Estimated by a model fitted to DFT

P63/mmc VP(10-10) with an Im-3m K(110) overlayer was studied in ML-estimated r2SCAN+rVV10, where its W_sep equals 0.98 J/m2.